Within ML-r2SCAN+rVV10, Pb and Sr on each other's sites in SrPb3S4 [R-3m] (charge: 0) is found to have a formation energy of a close antisite pair of 0.02 eV. Within ML-DFT (r2SCAN), Mo and Ca on each other's sites in CaMoGe [Pnma] (charge: 0) is found to have a formation energy of a close antisite pair of 2.76 eV. Within ML-DFT (r2SCAN), Lu/Ta site exchange in Ta5LuC6 [P222] (charge: 0) is found to have a formation energy of a close antisite pair of 0.81 eV. Pb/K site exchange in CoPbK2O4 [P-3m1] (charge: 0) was studied in ML-r2SCAN+U, where its formation energy of a close antisite pair equals 1.12 eV. Cd/S site exchange in Cd4S7 [R3] (charge: 0) was studied in ML-DFT (r2SCAN), where its formation energy of a close antisite pair equals 2.34 eV. Within ML-DFT (r2SCAN), Rh/Fe site exchange in RhFeHfGe [F-43m] (charge: 0) is found to have a formation energy of a close antisite pair of -0.06 eV. Within ML-DFT (r2SCAN), Al/Zr site exchange in Al2Zr5C3 [R-3m] (charge: 0) is found to have a formation energy of a close antisite pair of 3.33 eV. Sr/Te site exchange in Sr8K2Te9 [P4/nmm] (charge: 0) was studied in ML-r2SCAN+rVV10, where its formation energy of a close antisite pair equals 7.17 eV. Pt and Zn on each other's sites in Pt15ZnSn4 [P4/mmm] (charge: 0) was studied in ML-DFT (r2SCAN), where its formation energy of a close antisite pair equals 0.43 eV. Within ML-r2SCAN+rVV10, Bi and Fe on each other's sites in Bi2FeS4 [R-3m] (charge: 0) is found to have a formation energy of a close antisite pair of 0.37 eV. Within ML-DFT (r2SCAN), Mg/Ca site exchange in ZnMgCaBaS4 [P2] (charge: 0) is found to have a formation energy of a close antisite pair of 0.68 eV. Hg/Mg site exchange in HgCd2Mg3Te6 [I-42d] (charge: 0) was studied in ML-r2SCAN+rVV10, where its formation energy of a close antisite pair equals -0.01 eV. Within ML-DFT (r2SCAN), Ti/Th site exchange in ThTi2C2 [Immm] (charge: 0) is found to have a formation energy of a close antisite pair of 2.48 eV. Within ML-DFT (r2SCAN), Si/Cr site exchange in Cr2Si [P4/nmm] (charge: 0) is found to have a formation energy of a close antisite pair of 2.08 eV. Within ML-r2SCAN+rVV10, Cu and Zr on each other's sites in Na2Cu2ZrSe4 [C2/m] (charge: 0) is found to have a formation energy of a close antisite pair of 1.78 eV. Ag/Al site exchange in orthorhombic AlAgO2 (charge: 0) was studied in ML-DFT (r2SCAN), where its formation energy of a close antisite pair equals 3.15 eV. Within ML-DFT (r2SCAN), Zn/Al site exchange in ZnAl4 [P4/nbm] (charge: 0) is found to have a formation energy of a close antisite pair of 0.05 eV. Within ML-DFT (r2SCAN), V/Si site exchange in LaV4SiMo2P5 [Cmmm] (charge: 0) is found to have a formation energy of a close antisite pair of 2.13 eV. Within ML-r2SCAN+rVV10, Ra/Ge site exchange in Ag2RaGeS4 [I222] (charge: 0) is found to have a formation energy of a close antisite pair of 4.48 eV. Al/Ni site exchange in Al2Ni6La3 [Im-3m] (charge: 0) was studied in ML-DFT (r2SCAN), where its formation energy of a close antisite pair equals 0.97 eV. Ni/Rh site exchange in GaRhNi [P4/nmm] (charge: 0) was studied in ML-DFT (r2SCAN), where its formation energy of a close antisite pair equals 0.09 eV. Within ML-DFT (r2SCAN), Ca/Cu site exchange in CuCaF4 [I4/mcm] (charge: 0) is found to have a formation energy of a close antisite pair of 1.81 eV. Li and Cd on each other's sites in Li2CdSiS4 [Pmn21] (charge: 0) was studied in ML-DFT (r2SCAN), where its formation energy of a close antisite pair equals 0.52 eV. Within ML-DFT (r2SCAN), Sn/Sr site exchange in SnSr4As4 [P-43n] (charge: 0) is found to have a formation energy of a close antisite pair of 3.00 eV.